These calculated values have been blurred a little, so none is exact

Task: estimate the approximate HSE06 result for a B-for-C substitution neighboring a Si vacancy (B_C–V_Si) in 3C-carborundum (F-43m) (remark: B_C–v_Si(+1) can rearrange into a lower defect; B_C–v_Si(0) can rearrange into a lower defect).
Answer: (+1/0) charge transition level above the VBM -0.64 eV

Task: estimate the approximate HSE06 result for Ga on Zr's site next to Si on Zr's site in monoclinic ZrO2 (P21/c) (remark: the host may rearrange around Ga_Zr–Si_Zr(+1); the host may rearrange around Ga_Zr–Si_Zr(+2)).
Answer: (+2/+1) charge transition level above the VBM 0.42 eV

Task: estimate the approximate HSE06 result for a Ca-for-Al substitution neighboring a Ge-for-Al substitution (Ca_Al–Ge_Al) in corundum (aluminium oxide).
Answer: pairing energy (neutral defects, isolated defects minus complex) 5.38 eV

Task: estimate the approximate HSE06 result for a W-for-Hf substitution neighboring an O vacancy (W_Hf–V_O) in monoclinic hafnium dioxide.
Answer: pairing energy ((W_Hf–V_O)^{-1} from W_Hf^{-1} + V_O^{0}, isolated defects minus complex) 1.31 eV

Task: estimate the approximate HSE06 result for a C-for-N substitution neighboring a Mn-for-Ga substitution (C_N–Mn_Ga) in GaN (gallium(III) nitride).
Answer: pairing energy ((C_N–Mn_Ga)^{+1} from C_N^{0} + Mn_Ga^{+1}, isolated defects minus complex) 1.99 eV

Q: What does approximate HSE06 give for Cl on O's site next to N on O's site in beta-Ga2O3 (C2/m)?
A: The (+1/0) charge transition level above the VBM is 2 eV.